formula  space group  functional  formation energy [eV per atom]
monoclinic Cs2SiTe3S  C2/c  ML-rev-vdW-DF2  -0.75